Estimated by a model fitted to DFT

We ran ML-predicted HSE06 hybrid DFT on the rhenium-niobium pair (Re_Ga–Nb_Ga) in zinc blende GaAs [F-43m] and found that its complex binding energy for Nb_Ga⁺ + Re_Ga⁺ -> (Nb_Ga–Re_Ga)²⁺ (energy cost of separating the pair) is 0.1 eV.
When interstitial Li next to interstitial Mn in diamond cubic Si [Fd-3m] is calculated with surrogate HSE06 hybrid DFT, the complex binding energy for Fermi level at the conduction band minimum (energy cost of separating the pair) is 0.49 eV.